Calculated results with some random noise added

formula, space group, system, theory, remark, result
tin dioxide (SnO2), P42/mnm, "O-vacancy-assisted migration of O-site Cl, rutile, charge state +3", approximate DFT-r2SCAN, -, migration barrier for 3D diffusion 1.84 eV
lanthana (La2O3), P-3m1, "interstitial Cr (Cr_i) diffusion, hexagonal, charge state +3, unpaired electrons: 3", approximate DFT-r2SCAN, "The lowest form's or the saddle's largest moves, in the smaller cell and then in HSE06, add up to over 0.8 Å, so HSE06's value is less sure", (0 0 1) in-plane migration barrier 1.34 eV